the Fm-3m MgSe(100)/P-1 CaGe₂O₅(100) heterojunction was studied in ML-r2SCAN+rVV10 with HSE06 band edges, where its valence band step from CaGe₂O₅ to MgSe equals 2.8 eV.
Within ML-r2SCAN+rVV10 with HSE06 band edges, the Ia-3 La₂O₃(110)/Fm-3m Ar(100) heterojunction is found to have a valence band step from Ar to La₂O₃ of 5.6 eV.
the P4₂/mnm TiO₂(100)/Fm-3m LuN(100) heterojunction was studied in ML-r2SCAN+rVV10 with HSE06 band edges, where its valence band step from LuN to TiO₂ equals -2.9 eV.
Within ML-r2SCAN+rVV10 with HSE06 band edges, the F-43m CdS(100)/P-1 HfZrO₄(110) [baddeleyite (110)] heterojunction is found to have a valence band step from HfZrO₄ to CdS of 1.4 eV.
Within ML-r2SCAN+rVV10 with HSE06 band edges, the Pnma YF₃(101)/Fddd Ag₂SO₄(001) heterojunction is found to have a valence band step from Ag₂SO₄ to YF₃ of -3.8 eV.
P-4m2 AlGaAs2(100) [zincblende (110)] on I4/mmm CsAuCl3(112) was studied in ML-r2SCAN+rVV10 with HSE06 band edges, where its valence band step from CsAuCl₃ to AlGaAs₂ equals 0.6 eV.
Within ML-r2SCAN+rVV10 with HSE06 band edges, the Fd-3m Ge(110)/Cmcm BaPdS₂(010) heterojunction is found to have a valence band step from BaPdS₂ to Ge of 1.2 eV.
Pnma CaTiO3(010) on P-6m2 InSe(0001) was studied in ML-r2SCAN+rVV10 with HSE06 band edges, where its valence band step from InSe to CaTiO₃ equals -1.4 eV.